Machine-learning estimates, not calculations

Task: estimate the ML-predicted r2SCAN+rVV10 result for NbP (101) on top of MoSi2 (110).
Answer: work of interfacial separation 3.13 J/m2

Q: What does ML-predicted r2SCAN+rVV10 give for MnPt (001) on top of Ta2B (001)?
A: The work of interfacial separation is 4.86 J/m2.

Q: What does ML-predicted r2SCAN+rVV10 give for Pm-3m HoRh(100) on Pnma TiSi(110)?
A: The work of interfacial separation is 4.11 J/m2.

Q: What does ML-predicted r2SCAN+rVV10 give for Ti3SiC2 (0001) on top of MnPS3 (001) (remark: this method failed a lab check: work of separation)?
A: The work of interfacial separation is 3.29 J/m2.

Q: What does ML-predicted r2SCAN+rVV10 give for Au (100) on top of Ag2ZnSiS4 (010) (remark: this method failed a lab check: work of separation)?
A: The work of interfacial separation is 1.03 J/m2.

Task: estimate the ML-predicted r2SCAN+rVV10 result for P63/mmc V2AlC(0001) on Fm-3m Au(100).
Answer: work of interfacial separation 4.09 J/m2

Task: estimate the ML-predicted r2SCAN+rVV10 result for Pt2Ge3 (100) on top of NdMg2 (111).
Answer: work of interfacial separation 3.12 J/m2

Q: What does ML-predicted r2SCAN+rVV10 give for Cr2AlC (0001) on top of Ba3SnO (111)?
A: The work of interfacial separation is 2.32 J/m2.

Task: estimate the ML-predicted r2SCAN+rVV10 result for Zr3Al3C5 (0001) on top of InGaP2 (112) [zincblende (110)] (remark: this method failed a lab check: work of separation).
Answer: work of interfacial separation 2.03 J/m2

Q: What does ML-predicted r2SCAN+rVV10 give for Ibam Ti6Ge5(010) on Pm-3m CuAu3(100)?
A: The work of interfacial separation is 3.12 J/m2.

Task: estimate the ML-predicted r2SCAN+rVV10 result for P-3m1 MgI2(0001) on P21/m HfSe3(10-1).
Answer: work of interfacial separation 0.22 J/m2

Task: estimate the ML-predicted r2SCAN+rVV10 result for Cmcm ZrSi2(001) on P63/mmc Ru(0001).
Answer: work of interfacial separation 4.25 J/m2